Estimates for ideal, clean interfaces

P4/nmm BaZrN2(001) on Fm-3m Li2Se(110) was studied in surrogate r2SCAN+rVV10, where its work of separation W_sep equals 0.69 J/m². orthorhombic nickel monosilicide (001) grown on cubic niobium monoxide (110) was studied in surrogate r2SCAN+rVV10, where its work of separation W_sep equals 2.27 J/m². cubic iron rhodium (110) grown on rhombohedral PdCoO2(01-12) was studied in surrogate r2SCAN+rVV10, where its work of separation W_sep equals 3.11 J/m². NiAs-type rhodium monotelluride (10-10) grown on tetragonal lanthanum oxybromide (001) was studied in surrogate r2SCAN+rVV10 (remark: this method failed a lab check: work of separation), where its work of separation W_sep equals 0.18 J/m². tetragonal VNi3(112) grown on trigonal SrMg2As2(0001) was studied in surrogate r2SCAN+rVV10 (remark: this method failed a lab check: work of separation), where its work of separation W_sep equals 1.85 J/m². face-centered cubic actinium(100) grown on tetragonal Cr5B3(001) was studied in surrogate r2SCAN+rVV10, where its work of separation W_sep equals 3.47 J/m². tetragonal molybdenum monoboride (001) grown on cubic lead sulfide (100) was studied in surrogate r2SCAN+rVV10 (remark: this method failed a lab check: work of separation), where its work of separation W_sep equals 1.35 J/m². rhombohedral trinickel diselenide (10-11) grown on cubic Ca3SnO(100) was studied in surrogate r2SCAN+rVV10 (remark: this method failed a lab check: work of separation), where its work of separation W_sep equals 1.14 J/m². Within surrogate r2SCAN+rVV10, B1 potassium fluoride (100) grown on kesterite-type Cu2ZnGeTe4(001) is found to have a work of separation W_sep of 0.41 J/m². Within surrogate r2SCAN+rVV10, an osmium(0001)/Si-terminated X1 oxyorthosilicate-type lanthanum oxyorthosilicate (010) stack (remark: this method failed a lab check: a work of adhesion's change between two substrates) is found to have a work of separation W_sep of 1.14 J/m². Within surrogate r2SCAN+rVV10, hexagonal technetium(10-11) grown on orthorhombic ScAlN2(010) [wurtzite (10-10)] (remark: this method failed a lab check: work of separation) is found to have a work of separation W_sep of 3.13 J/m². Within surrogate r2SCAN+rVV10, P-6m2 MoC(10-10) on P42/mnm MnO2(100) (remark: this method failed a lab check: work of separation) is found to have a work of separation W_sep of 1.96 J/m².